Values estimated by a neural network for materials that may not exist

SiTaLuO$_{x}$N$_{y}$ glass (Si:Ta:Lu = 69:21:10, O:N = 31:69) / ML-r2SCAN+rVV10 (remark: a learned potential made the glass) / modulus of elasticity 166 GPa
Ge$_{18}$S$_{24}$Se$_{58}$ glass / ML-r2SCAN+rVV10 (remark: a learned potential made the glass) / modulus of elasticity 12 GPa